Estimated by a model fitted to DFT

crystal, symmetry, system, theory, result
litharge-type SnO, -, Pt_int(+2), ML-predicted HSE06, activation energy for migration 1.08 eV
polar orthorhombic HfO2, -, Pd(i)(+3), ML-r2SCAN, energy barrier for diffusion (excluding formation) 2.58 eV
θ-Al2O3, -, Sr on Al moving with a neighbouring V_Al in charge state -4, surrogate r2SCAN, migration barrier 2.99 eV
YF3, Pnma, "mobile interstitial Cu carrying total charge +1, orthorhombic", ML-predicted r2SCAN, migration barrier 1.1 eV
ZrSiO4, -, "+1 state of Bi atom at an interstitial site, zircon-type", estimated r2SCAN, diffusion barrier 0.3 eV
SiC, P63mc, "Lu(i) [+3], 4H", ML-estimated HSE06, long-range migration barrier 2.01 eV
Y2O3, -, "interstitially diffusing B in the -1 charge state, bixbyite", ML-estimated r2SCAN, kinetic barrier to long-range diffusion 1.75 eV
LiTaO3, R3c, "Cd interstitial in charge state 0, rhombohedral", ML-estimated r2SCAN, hopping barrier for long-range diffusion 0.92 eV
Sc2O3, Ia-3, "Pd_int in the 0 charge state, bixbyite", ML-r2SCAN, migration barrier 1 eV
ZnS, F-43m, "substitutional Sc on the Zn sublattice diffusing with a Zn vacancy, q = -1, zinc-blende", ML-r2SCAN, migration barrier 1.41 eV
wurtzite AlN, -, Sb in interstitial configuration carrying total charge +3, ML-estimated r2SCAN, energy barrier for diffusion (excluding formation) 1.94 eV
zinc-blende GaP, -, interstitial Pt carrying total charge 0, ML-r2SCAN, kinetic barrier to long-range diffusion 0.7 eV
HfSiO4, -, "Ta interstitial, q = +4, zircon-type", ML-predicted r2SCAN, diffusion barrier 0.99 eV
ZnO, P63mc, "interstitial I in the +1 charge state, wurtzite", ML-predicted r2SCAN, energy barrier for diffusion (excluding formation) 0.6 eV
Cu2O, Pn-3m, "Fe migration by the interstitial mechanism, cuprite, charge +1", ML-estimated r2SCAN, migration energy 0.45 eV
Si3N4, P63/m, "vacancy-assisted Br on N sites (with V_N) in the +1 charge state, β-phase", estimated r2SCAN, kinetic barrier to long-range diffusion 5.05 eV